Estimates, from a fitted model

# ML-estimated formation enthalpy [eV per atom]; ML-estimated Debye temperature θ_D [kelvins]
NaH2TlO3 -1.11, 266
Na2Se5 (Pnma) -0.54, 177
EuGd2CoPb2O10 -2.37, 333
Dy5Cr3 0.02, 178
KHI2 -0.92, 122
Dy4Sb -0.61, 201
HoMnCo4 -0.22, 326
Ni0.41Ca0.59O -2.41, 491
ScBr3 (scandium bromide) -1.99, 165
AlCo3 -0.25, 418
Mg2FeTe3PO12 -1.92, 386
Sm3YCo4O12 -2.62, 507
CeAs4 -0.72, 262
Cu2CdS3 -0.40, 263
V3Os (Pm-3n) -0.35, 465
SbF5 (antimony pentafluoride) -2.26, 234
CsInHgF6 -2.44, 188
TeCl3 -0.64, 144
CoCl3 (cobalt(III) chloride) -0.87, 228
In2RuSe5 -0.52, 185
Dy2Pb2O7 -2.34, 374
Cu1.92N0.225O0.78S0.075 -0.34, 247
FeCu2PtO4 (I-42m) -0.98, 338
P3S8 -0.24, 210